{"formula": "Ir(111) on AlF3(01−12) (rhombohedral trifluoride structure)", "xc": "ML-r2SCAN+rVV10 with HSE06 band edges", "n-type SBH [eV]": 2.4}
{"formula": "Cd(0001)–LaGaO3(010) interface", "xc": "ML-r2SCAN+rVV10 with HSE06 band edges", "n-type SBH [eV]": 2.4}